Estimates for ideal, clean interfaces

1. Pnma NiGe(101)/Ibam Ba2ZnBi2(110) interface: ML-r2SCAN+rVV10 (remark: this method failed a lab check: work of separation) work of interfacial separation 1.3 J m-2